Machine-learning estimates, not calculations

Formula  Symmetry  System  Functional  Remark  Result
NiSi  Pnma  Ba(Ni) diffusing via V(Ni), orthorhombic  ML-estimated r2SCAN  -  migration barrier 2.66 eV
zinc-blende SiGe  -  extra H atom between lattice sites in the first coordination shell of Pt on the Ge sublattice, an ordered alloy  surrogate HSE06  shallow levels aren't counted  thermodynamic charge transition level (0/-1) from the valence band 0.46 eV